Machine-learning estimates for known or invented materials:

GaSe in P-6m2, I on Se's site | ML-r²SCAN+rVV10 with HSE06 band edges (remark: further charges may be stable) | trap level Et − Ev (0/-1) 1.41 eV
YAgTe2 in P-421m, N on Te's site | ML-HSE (remark: further charges may be stable) | trap level Et − Ev (0/-1) 0.01 eV
rhombohedral silver gallate in R-3m, No. 166, F_O defect | ML-HSE (remark: further charges may be stable) | trap level Et − Ev (0/-1) 2.39 eV
SrMg2Bi2 in P-3m1, Li on Sr's site | ML-DD-RSH-CAM (remark: further charges may be stable) | trap level Et − Ev (0/-1) 0.00 eV